# Surrogate-model predictions (not first-principles results)

ML-r²SCAN+rVV10 run on TaSi2 (11−21)–Hf (0001) interface (remark: this method failed a lab check) finished: work of separation = 4.19 J/m²
ML-r²SCAN+rVV10 run on W2C (101)–Nb (110) interface (remark: this method failed a lab check) finished: work of separation = 4.81 J/m²
ML-r²SCAN+rVV10 run on Nb2C (01−11)–Os (0001) interface (remark: this method failed a lab check) finished: work of separation = 4.80 J/m²
ML-r²SCAN+rVV10 run on Mo2N (001)–Pd (001) interface (remark: this method failed a lab check) finished: work of separation = 3.75 J/m²
ML-r²SCAN+rVV10 run on Sc(0001) on TaN(10−10) (tungsten carbide structure) (remark: this method failed a lab check) finished: work of separation = 3.88 J/m²
ML-r²SCAN+rVV10 run on Cr(110) on LiNbO3(11−20) (lithium niobate structure) (remark: this method failed a lab check) finished: work of separation = 2.13 J/m²
ML-r²SCAN+rVV10 run on PbF2 (110)–CuZn (110) interface (remark: this method failed a lab check) finished: work of separation = 0.48 J/m²
ML-r²SCAN+rVV10 run on tetragonal zirconia-type ZrO2 (101)–Cu (001) interface (remark: this method failed a lab check) finished: work of separation = 1.05 J/m²
ML-r²SCAN+rVV10 run on Os(0001) on MoO2(010) (tugarinovite structure) (remark: this method failed a lab check) finished: work of separation = 2.13 J/m²
ML-r²SCAN+rVV10 run on NiGe (111)–Tl (0001) interface (remark: this method failed a lab check) finished: work of separation = 1.30 J/m²
ML-r²SCAN+rVV10 run on α-cristobalite-type SiO2 (101)–K (110) interface (remark: this method failed a lab check) finished: work of separation = 0.22 J/m²
ML-r²SCAN+rVV10 run on Ir(001) on N-ended MoN(11−20) (δ-MoN structure) (remark: this method failed a lab check) finished: work of separation = 3.11 J/m²
ML-r²SCAN+rVV10 run on Zn(0001) on SnO2(110) (rutile structure) (remark: this method failed a lab check) finished: work of separation = 1.12 J/m²
ML-r²SCAN+rVV10 run on BaF2 (111)–Bi (0001) interface (remark: this method failed a lab check) finished: work of separation = 0.21 J/m²
ML-r²SCAN+rVV10 run on B-terminated Ta2B (001)–Ba (110) interface (remark: this method failed a lab check) finished: work of separation = 2.04 J/m²
ML-r²SCAN+rVV10 run on MoSi2 (110)–CuAu (101) interface (remark: this method failed a lab check) finished: work of separation = 2.74 J/m²
ML-r²SCAN+rVV10 run on N-terminated tungsten carbide-type TaN (0001)–Nb (110) interface (remark: this method failed a lab check) finished: work of separation = 6.29 J/m²
ML-r²SCAN+rVV10 run on Au(111) on Ta2Si(101) (CuAl2 structure) (remark: this method failed a lab check) finished: work of separation = 3.32 J/m²
ML-r²SCAN+rVV10 run on Pt-terminated PtCoO2 (0001)–K (110) interface (remark: this method failed a lab check) finished: work of separation = 2.13 J/m²
ML-r²SCAN+rVV10 run on RuO2 (110)–Pd (111) interface (remark: this method failed a lab check) finished: work of separation = 1.88 J/m²
ML-r²SCAN+rVV10 run on Si-terminated Ti3SiC2 (0001)–CoAl (110) interface (remark: this method failed a lab check) finished: work of separation = 3.70 J/m²
ML-r²SCAN+rVV10 run on VC (110)–Ga (010) interface (remark: this method failed a lab check) finished: work of separation = 3.05 J/m²
ML-r²SCAN+rVV10 run on CaWO4 (112)–Co (0001) interface (remark: this method failed a lab check) finished: work of separation = 0.83 J/m²
ML-r²SCAN+rVV10 run on α-cristobalite-type SiO2 (111)–Cu (111) interface (remark: this method failed a lab check) finished: work of separation = 0.64 J/m²